# Learned estimates of DFT results for known or invented materials (not simulated directly)

With ML-r2SCAN, we obtain for the (130) surface of BaAsO2F in Cmcm (from the bulk band edges) an ionization potential (IP) of 5.25 eV.
With ML-r2SCAN, we obtain for amorphous Si81Ti12Sr7 oxynitride with 30% N (remark: a learned potential made the glass) an energy of formation per atom of -2.34 eV per atom.